{"formula": "HfPbCl6", "sg": "P-31c", "case": "at a temperature of 300 K", "xc": "ML-r²SCAN+rVV10", "median vg (heat carriers) [km s⁻¹]": 1.27}